Machine-learning estimates, not calculations

At the ML-estimated r2SCAN+rVV10 level, I4/m Nb₅Te₄ (100) on Pnma HfSi (001) shows a work per unit area to separate the interface into two free surfaces of 1.3 J m-2.
According to ML-estimated r2SCAN+rVV10, P6₄22 TaSi₂ (10-10) on P-62m Pd₂Si (10-10) has a work per unit area to separate the interface into two free surfaces of 3.47 J m-2.
According to ML-estimated r2SCAN+rVV10, C222₁ Y₃TaO₇ (010) on P-42₁m AgYTe₂ (001) has a work per unit area to separate the interface into two free surfaces of 1.35 J m-2.
According to ML-estimated r2SCAN+rVV10, Fm-3m Pd (111) on P-3m1 Ba₅Ta₄O₁₅ (0001) (remark: this method failed a lab check: work of separation) has a work per unit area to separate the interface into two free surfaces of 0.89 J m-2.
At the ML-estimated r2SCAN+rVV10 level, Mo (110) bonded to Y-terminated YB₂ (0001) (remark: this method has passed no lab check, and failed one on pairs that react) shows a reversible work per unit area to separate the interface into two free surfaces of 3.19 J m-2.
According to ML-estimated r2SCAN+rVV10, Pnma PdGe (101) on Pm-3m CsBr (110) (remark: this method failed a lab check: work of separation) has a work per unit area to separate the interface into two free surfaces of 0.52 J m-2.
According to ML-estimated r2SCAN+rVV10, Pnma CsPbBr3(010) on Pm-3m CsCl(110) has a work per unit area to separate the interface into two free surfaces of 0.32 J m-2.
At the ML-estimated r2SCAN+rVV10 level, Pm-3m BaSnO₃ (110) on Pnma LaScO₃ (100) shows a work per unit area to separate the interface into two free surfaces of 3.12 J m-2.
According to ML-estimated r2SCAN+rVV10, Fddd RuAl₂ (101) on R-3c Cr₂O₃ (01-12) has a work per unit area to separate the interface into two free surfaces of 2.33 J m-2.
According to ML-estimated r2SCAN+rVV10, Pm-3m MgAu(110) on R-3c AlF3(01-12) (remark: this method failed a lab check: work of separation) has a work per unit area to separate the interface into two free surfaces of 0.72 J m-2.
At the ML-estimated r2SCAN+rVV10 level, P3₁21 AlPO₄ (0001) on R-3c CaCO₃ (0001) shows a work per unit area to separate the interface into two free surfaces of 1.6 J m-2.
At the ML-estimated r2SCAN+rVV10 level, Fd-3m ZrW₂ (110) on Pnma LaRhO₃ (100) (remark: this method failed a lab check: work of separation) shows a work per unit area to separate the interface into two free surfaces of 4.94 J m-2.
At the ML-estimated r2SCAN+rVV10 level, P-31m Ta2N(0001) on Pnma LaFeO3(110) (remark: this method failed a lab check: work of separation) shows a work per unit area to separate the interface into two free surfaces of 2.74 J m-2.
According to ML-estimated r2SCAN+rVV10, Ir (111) bonded to TaB (101) (remark: this method has passed no lab check, and failed one on pairs that react) has a reversible work per unit area to separate the interface into two free surfaces of 5.15 J m-2.
According to ML-estimated r2SCAN+rVV10, Fddd TiSi₂ (010) on R-3 CaSnO₃ (01-12) (remark: this method failed a lab check: work of separation) has a work per unit area to separate the interface into two free surfaces of 1.81 J m-2.
At the ML-estimated r2SCAN+rVV10 level, Pm-3n V₃Ge (100) on Fm-3m Co (111) shows a work per unit area to separate the interface into two free surfaces of 4.32 J m-2.
At the ML-estimated r2SCAN+rVV10 level, Cmmm Ta₅B₆ (010) on F-43m ZnS (110) (remark: this method failed a lab check: work of separation) shows a work per unit area to separate the interface into two free surfaces of 1.24 J m-2.
At the ML-estimated r2SCAN+rVV10 level, P6₃/mmc Li₃P (0001) on R3m Sb₂TeSe₂ (0001) shows a work per unit area to separate the interface into two free surfaces of 0.49 J m-2.
At the ML-estimated r2SCAN+rVV10 level, Pm-3m Mg₃NF₃ (100) on R-3m LiRhO₂ (10-14) shows a work per unit area to separate the interface into two free surfaces of 2.5 J m-2.
According to ML-estimated r2SCAN+rVV10, P4/mmm NbRu (111) on Fm-3m InTe (110) has a work per unit area to separate the interface into two free surfaces of 2.65 J m-2.
At the ML-estimated r2SCAN+rVV10 level, Imm2 SrSi₆N₈ (110) on Pnma BaCu₂Se₂ (001) shows a work per unit area to separate the interface into two free surfaces of 1.71 J m-2.
According to ML-estimated r2SCAN+rVV10, P-42₁c Pd₄Se (110) on Fm-3m K₂Se (110) (remark: this method failed a lab check: work of separation) has a work per unit area to separate the interface into two free surfaces of 1.3 J m-2.
According to ML-estimated r2SCAN+rVV10, Pm-3n Nb₃Au (110) on F-43m InP (110) (remark: this method failed a lab check: work of separation) has a work per unit area to separate the interface into two free surfaces of 3.22 J m-2.
According to ML-estimated r2SCAN+rVV10, Pnma NiSi (111) on P6₃/mmc InGaO₃ (0001) (remark: this method failed a lab check: work of separation) has a work per unit area to separate the interface into two free surfaces of 2.05 J m-2.